Estimated by a model fitted to DFT

Task: estimate the ML-HSE06 result for the Cl_P-H_i pair in zinc-blende GaP.
Answer: fixed-charge binding energy (q = +1) 1.73 eV

Task: estimate the ML-estimated HSE06 result for the nearest-neighbour pair of Ba occupying one Ga site and Fe at a site normally held by Ga in α-GaN.
Answer: binding energy for Ba_Ga(+1) + Fe_Ga(0) → Ba_Ga–Fe_Ga(+1) 0.37 eV

Task: estimate the estimated HSE06 result for the Ga_S-Ti_Mo complex in 2H-MoS2 in P63/mmc.
Answer: stabilization energy of the pair in Ga_S(0) + Ti_Mo(-2) → Ga_S–Ti_Mo(-2) 0.07 eV

Task: estimate the ML-estimated HSE06 result for a complex of lutetium replacing a carbon atom and substitutional nitrogen on the carbon sublattice in diamond.
Answer: defect-pair binding energy for Lu_C(0) + N_C(+1) → Lu_C–N_C(+1) 2.92 eV